Machine-learned estimates follow: all values approximate what the named method would give, and none is a calculation or measurement. Some random noise has been added.

Here the pair dissociation energy (energy needed to split the neutral pair into isolated neutral defects) for the Na interstitial and an extra Ta atom between lattice sites in adjacent positions in the anatase TiO2 lattice is given by surrogate HSE06 as about 0.4 eV.
Here the total binding energy for a single Te4V defect in Si (Fd-3m) (remark: all defects neutral) is given by surrogate HSE06 as about 11.3 eV.
The surrogate r2SCAN+rVV10 functional places the impurity-modified work of separation for an interface holding N at a coverage of 0.38 ML between Ag(111) and MoB(112) (α-MoB structure) (remark: this method has passed no lab check, and failed one on pairs that react) at 1.5 J/m2.
In the case of one Hf atom in an interstitial position with an extra Cu atom between lattice sites as its nearest neighbour in germanium (remark: all defects neutral), the defect-defect binding energy from surrogate HSE06 is 0.94 eV.
The surrogate HSE06 result for the neutral complex binding energy of an interstitial Zr atom paired with As on the O sublattice at nearest-neighbour distance in LaAlO3 is 5.4 eV.
